Machine-learning estimates, not calculations

1. rhombohedral Ga$_{2}$O$_{3}$ (01-12)/SnWO$_{4}$ (010) junction: surrogate r2SCAN+rVV10 work of separation 0.79 J m⁻²
2. P4/mbm Ta3B2(111) on Pm-3m TbZn(100): surrogate r2SCAN+rVV10 work of separation 3.82 J m⁻²
3. Fd-3m C(100) on Pm-3m CsPbCl3(100): surrogate r2SCAN+rVV10 work of separation 0.94 J m⁻²
4. Fe (110)/ZrRh$_{3}$ (100) junction: surrogate r2SCAN+rVV10 work of separation 4.49 J m⁻²
5. Pm-3m MgAu(111) on F-43m InP(111)B: surrogate r2SCAN+rVV10 (remark: this method failed a lab check: work of separation) work of separation 1.62 J m⁻²
6. Ta$_{2}$B (101)/Ca$_{2}$Ge (001) junction: surrogate r2SCAN+rVV10 (remark: this method failed a lab check: work of separation) work of separation 2.09 J m⁻²
7. Ta$_{2}$B (001)/SrTiN$_{2}$ (001) junction: surrogate r2SCAN+rVV10 (remark: this method failed a lab check: work of separation) work of separation 2.2 J m⁻²
8. Imm2 Cu2GeTe3(010) on Pm-3n Mo3Ge(100): surrogate r2SCAN+rVV10 work of separation 2.5 J m⁻²
9. BaCu$_{2}$O$_{2}$ (100)/ZnFe$_{2}$O$_{4}$ (111) junction: surrogate r2SCAN+rVV10 work of separation 1.27 J m⁻²
10. NbRu (110)/BaI$_{2}$ (100) junction: surrogate r2SCAN+rVV10 (remark: this method failed a lab check: work of separation) work of separation 0.87 J m⁻²
11. ScB$_{12}$ (111)/YCu$_{5}$ (0001) junction: surrogate r2SCAN+rVV10 work of separation 5.3 J m⁻²
12. TiSi (210)/BeSiN$_{2}$ (010) junction: surrogate r2SCAN+rVV10 (remark: this method failed a lab check: work of separation) work of separation 2.01 J m⁻²
13. YAg (111)/FeNi$_{3}$ (111) junction: surrogate r2SCAN+rVV10 work of separation 3.18 J m⁻²
14. Zr (10-11)/SbI$_{3}$ (0001) junction: surrogate r2SCAN+rVV10 (remark: this method failed a lab check: work of separation) work of separation 1.96 J m⁻²
15. MgPd (100)/RbNdO$_{2}$ (10-14) junction: surrogate r2SCAN+rVV10 (remark: this method failed a lab check: work of separation) work of separation 0.95 J m⁻²
16. R-3m PtCoO2(11-20) on I41/amd Sn(100): surrogate r2SCAN+rVV10 work of separation 2.04 J m⁻²
17. Hf$_{5}$Al$_{3}$N (0001)/NbAu$_{2}$ (10-10) junction: surrogate r2SCAN+rVV10 work of separation 4.18 J m⁻²
18. Fd-3m Gd2Sn2O7(110) on Fd-3m Ca2Ta2O7(110): surrogate r2SCAN+rVV10 work of separation 3.12 J m⁻²
19. Ni (001)/Sc-terminated ScB$_{2}$ (0001) (aluminium diboride type) interface: surrogate r2SCAN+rVV10 (remark: this method has passed no lab check, and failed one on pairs that react) work of separation 4.49 J m⁻²
20. Fm-3m Pt(111) on P21/c MoO2(010): surrogate r2SCAN+rVV10 work of separation 1.95 J m⁻²
21. AgAlTe$_{2}$ (101)/InGaSb$_{2}$ (100) [zincblende (110)] junction: surrogate r2SCAN+rVV10 work of separation 0.55 J m⁻²
22. Zn (0001)/ZrRh$_{3}$ (100) junction: surrogate r2SCAN+rVV10 work of separation 3.75 J m⁻²
23. BaSnO$_{3}$ (110)/SiSe$_{2}$ (010) junction: surrogate r2SCAN+rVV10 work of separation 0.35 J m⁻²
24. hexagonal Co (10-10)/TiPtSn (110) junction: surrogate r2SCAN+rVV10 (remark: this method failed a lab check: work of separation) work of separation 3.39 J m⁻²